Estimates for ideal, clean interfaces

formula, method, remark, W_sep [J m⁻²]
Pt₂Si (100) [I4/mmm] on Al (100) [Fm3̄m], ML-r²SCAN+rVV10, -, 3.18
Al₄CO₄ (010) [Cmc2₁] on LuPO₄ (110) [I4₁/amd], ML-r²SCAN+rVV10, -, 1.26
I4/mcm W5Si3(110) on Fd-3m YNi2(110), ML-r²SCAN+rVV10, -, 4.42
Fm-3m Al(100) on I4/mmm Ca4Bi2O(001), ML-r²SCAN+rVV10, this method failed a lab check: work of separation, 0.79
NbTe₂ (201̄) [C2/m] on NdGa₂ (0001) [P6/mmm], ML-r²SCAN+rVV10, -, 1.73
NdCd (110) [Pm3̄m] on InS (010) [Pnnm], ML-r²SCAN+rVV10, this method failed a lab check: work of separation, 1.97
TiGa₃ (112) [I4/mmm] on YScO₃ (110) [Pnma], ML-r²SCAN+rVV10, this method failed a lab check: work of separation, 1.57
I4/mcm Hf2Si(101) on Cmcm BaPd(111), ML-r²SCAN+rVV10, -, 2.25
Mo (110)–corundum-structured Al₂O₃ (112̄0) interface, ML-r²SCAN+rVV10, this method failed a lab check: a work of adhesion's change between two substrates, 2.11
Dy (101̄0) [P6₃/mmc] on SiC (110) [F4̄3m], ML-r²SCAN+rVV10, this method failed a lab check: work of separation, 3.41
P63/mmc CuS(0001) on I4/m Hf5Te4(110), ML-r²SCAN+rVV10, -, 1.57
Th₂N₂Te (101) [I4/mmm] on PbTiO₃ (100) [P4mm], ML-r²SCAN+rVV10, -, 2.01
Pnma PtSi(101) on P6/mmm YbSi2(11-20), ML-r²SCAN+rVV10, -, 2.21
Fm-3m LaMg3(111) on Pm-3m PrCd(111), ML-r²SCAN+rVV10, -, 2.11
Bi₂TeO₅ (100) [Aem2] on ZrS₃ (001) [P2₁/m], ML-r²SCAN+rVV10, -, 0.26
Sb₂Te (0001) [P3̄m1] on TaO₂ (110) [P4₂/mnm], ML-r²SCAN+rVV10, -, 0.66
Er₂O₂Se (011̄1) [P3̄m1] on InF₃ (011̄2) [R3̄c], ML-r²SCAN+rVV10, -, 1.2
P42/mnm MgH2(100) on P21/c As2Se3(010), ML-r²SCAN+rVV10, -, 0.27
TaB (001) [Cmcm] on MgCu₂ (111) [Fd3̄m], ML-r²SCAN+rVV10, -, 3.89
HoN (100) [Fm3̄m] on RbI (110) [Fm3̄m], ML-r²SCAN+rVV10, -, 0.27
NiAl (110)–Zr-terminated SrZrO₃ (101) interface, ML-r²SCAN+rVV10, this method failed a lab check: a work of adhesion's change between two substrates, 1.39
Cu₂GeTe₃ (010) [Imm2] on CuInSe₂ (101) [I4̄2d], ML-r²SCAN+rVV10, this method failed a lab check: work of separation, 0.37
Ta₅Si₃ (110) [I4/mcm] on Nd (0001) [P6₃/mmc], ML-r²SCAN+rVV10, -, 3.12
LaCuO₃ (011̄2) [R3̄c] on Ir₃Ge₇ (100) [Im3̄m], ML-r²SCAN+rVV10, -, 3.18
Pt3Sn(111) on LiAlO2(100) (γ-LiAlO2 structure), ML-r²SCAN+rVV10, this method failed a lab check: a work of adhesion's change between two substrates, 0.68
K₂MgH₄ (001) [I4/mmm] on AlSb (100) [F4̄3m], ML-r²SCAN+rVV10, -, 0.58
Ag (111) [Fm3̄m] on CaSnF₆ (112̄0) [R3̄], ML-r²SCAN+rVV10, this method failed a lab check: work of separation, 0.47
Pm-3m LaPb3(110) on Fd-3m SrPd2(110), ML-r²SCAN+rVV10, -, 1.95
Pm-3m MgPd(110) on I-4 Ni3P(101), ML-r²SCAN+rVV10, -, 2.68
CuAl (001) [C2/m] on SrHCl (001) [P4/nmm], ML-r²SCAN+rVV10, this method failed a lab check: work of separation, 0.45
Hf₅Te₄ (100) [I4/m] on YPt₂ (110) [Fd3̄m], ML-r²SCAN+rVV10, -, 1.48
ScPt (111) [Pm3̄m] on TaB₂ (0001) [P6/mmm], ML-r²SCAN+rVV10, -, 3.69